Surrogate-model predictions

Compound; Space group; System; Method; Result
CaF2; Fm-3m; Pt on interstitial sites in charge state 0, fluorite-type; estimated r2SCAN; diffusion barrier 1.18 eV
SnO2; P42/mnm; Fe on interstitial sites with charge +1, rutile; surrogate HSE06; migration enthalpy 0.21 eV
Si; Fd-3m; interstitial Al diffusion, diamond-cubic, charge -1; estimated r2SCAN; migration enthalpy 1.03 eV
YF3; -; Zr_int with charge +4, orthorhombic; ML-predicted r2SCAN; kinetic barrier to long-range diffusion 2.34 eV
In2O3; Ia-3; interstitial Ge diffusion, bixbyite, charge +4; estimated HSE06; migration energy 1.48 eV
ZrO2; P42/nmc; migration of interstitial gold, tetragonal, charge -1; ML-predicted r2SCAN; activation energy for migration 1.54 eV
GaSb; F-43m; Mn on interstitial sites in the 0 charge state, zinc-blende; surrogate HSE06; kinetic barrier to long-range diffusion 0.36 eV
ZnO; -; 0 state of Co atom at an interstitial site, wurtzite; ML-r2SCAN; migration enthalpy 0.48 eV